* hexagonal MgHfN2 (magnesium hafnium nitride) (P-6, hexagonal), (21-30)-oriented surface: ML-GGA-PBEsol surface energy 1.64 J/m2
* rhombohedral Ni2HfO5 (nickel hafnium oxide) (R-3m, rhombohedral): ML-r²SCAN+U shear modulus 58 GPa
* orthorhombic AgCo(OH)4 (Cmc2_1, orthorhombic): ML-r²SCAN shear modulus 19.5 GPa
* cubic Ag2GeAl(100) surface (Fm-3m, cubic): ML-r²SCAN surface energy 0.55 J/m2